Surrogate-model predictions

Ge-I, vacancy on the germanium site next to an extra, interstitial chromium atom | estimated HSE06 | binding energy (positive if they attract) (v_Ge(-3) + Cr_i(+1) → v_Ge–Cr_i(-2)): 2.58 eV
4H-SiC, Ga on C's site next to Ga on C's site | ML-estimated HSE06 | reaction energy gain for Ga_C(-1) + Ga_C(-1) → Ga_C–Ga_C(-2): -0.58 eV
monoclinic ZrO2 (space group P21/c), nearest-neighbor pair of interstitial O and an Al atom occupying a Zr site | estimated HSE06 | binding energy at E_F = the host's own trapped hole's level: 0.88 eV
monoclinic HfO2 (space group P21/c), Re substituting for Hf and an extra F atom between lattice sites side by side | ML-estimated HSE06 | complex binding energy for total charge 0: 0.32 eV
wurtzite ZnO, N_O-F_i complex | ML-predicted HSE06 | binding energy (Fermi level at mid-gap): 0.43 eV
β-Si3N4, arsenic atom occupying a nitrogen site next to silicon in place of one nitrogen atom | ML-predicted HSE06 | complex binding energy, As_N(+2) + Si_N(+1) → As_N–Si_N(+3): 0.67 eV
bixbyite In2O3, complex of Hf on the In site and Sc replacing an In atom | surrogate HSE06 | binding energy associated with Hf_In(+1) + Sc_In(0) → Hf_In–Sc_In(+1): 0.08 eV
alpha-quartz SiO2 (space group P3221), interstitial Cu next to interstitial F | surrogate HSE06 | binding energy (positive if they attract) (Fermi level at the valence band's top): -0.33 eV
C (space group Fd-3m), nearest-neighbor pair of a V_C vacancy and substitutional F on the C sublattice | estimated HSE06 | complex binding energy for total charge -1: 5.4 eV
InGaZnO4 (space group P2/m), Nb atom occupying an In site next to a Zn atom occupying a Ga site, an ordered alloy | estimated HSE06 | association energy for Nb_In(+2) + Zn_Ga(0) → Nb_In–Zn_Ga(+2): 0.14 eV
wurtzite AlN, substitutional P on the Al site immediately neighbouring an interstitial H atom | ML-HSE06 | charge-conserving binding energy for P_Al(-2) + H_i(-1) → P_Al–H_i(-3): 0.09 eV